Be solute in Cu at 800 K by ML-r²SCAN -> free energy of segregation to grain boundaries -0.40 eV
H solute in Ag at 600 K by ML-r²SCAN -> free energy of segregation to grain boundaries 0.00 eV
B solute in Ir at 550 K by ML-r²SCAN -> free energy of segregation to grain boundaries -1.68 eV
V solute in Ru at 650 K by ML-r²SCAN -> free energy of segregation to grain boundaries -0.18 eV
In in Ni at 500 K by ML-r²SCAN -> free energy of segregation to grain boundaries -0.74 eV
Sc solute in Cu at 700 K by ML-r²SCAN -> free energy of segregation to grain boundaries -0.80 eV
Ba solute in Pt at 500 K by ML-r²SCAN -> free energy of segregation to grain boundaries -1.99 eV
Y solute in Ag at 600 K by ML-r²SCAN -> free energy of segregation to grain boundaries -0.40 eV
Cr solute in Ni at 800 K by ML-r²SCAN -> free energy of segregation to grain boundaries -0.18 eV
H solute in Ti at 600 K by ML-r²SCAN -> free energy of segregation to grain boundaries 0.01 eV
C solute in Mo at 600 K by ML-r²SCAN -> free energy of segregation to grain boundaries -2.26 eV
Si solute in Ni at 650 K by ML-r²SCAN -> free energy of segregation to grain boundaries -0.40 eV
Cd solute in W at 450 K by ML-r²SCAN -> free energy of segregation to grain boundaries -1.47 eV
Nb in Al at 700 K by ML-r²SCAN -> free energy of segregation to grain boundaries -0.37 eV
F solute in Al at 750 K by ML-r²SCAN -> free energy of segregation to grain boundaries -0.73 eV
Sn solute in Ag at 650 K by ML-r²SCAN -> free energy of segregation to grain boundaries -0.14 eV